| compound | theory | remark | density [g/cm3] |
|---|---|---|---|
| amorphous (In$_{2}$O$_{3}$)$_{0.287}$(Ga$_{2}$O$_{3}$)$_{0.184}$(HfO$_{2}$)$_{0.265}$(ZnO)$_{0.265}$ | ML-r²SCAN+rVV10 | a learned potential made the glass | 6.84 |
| amorphous (Al$_{2}$O$_{3}$)$_{0.379}$(SiO$_{2}$)$_{0.428}$(TiO$_{2}$)$_{0.193}$ | ML-r²SCAN+rVV10 | a learned potential made the glass | 2.94 |
| amorphous Hf58Ta42 oxide | ML-r²SCAN+rVV10 | a learned potential made the glass | 8.76 |
| amorphous As9Ge11Se66Te14 | ML-r²SCAN+rVV10 | a learned potential made the glass | 4.50 |